Surrogate-model predictions

| formula | theory | remark | W_sep [J m-2] |
|---|---|---|---|
| P63/mmc Ti2AlN(0001) on an Im-3m W(110) substrate | ML-estimated r²SCAN+rVV10 | - | 6.04 |
| P4/mmm MnAl(001) on an I4/mcm Ir3Si(001) substrate | ML-estimated r²SCAN+rVV10 | - | 5.21 |
| P213 RhSi(100) on a Pm-3m Sc3InN(100) substrate | ML-estimated r²SCAN+rVV10 | - | 3.57 |
| diamond-type C(110)/Al(111) interface | ML-estimated r²SCAN+rVV10 | this method failed its lab check | 3.53 |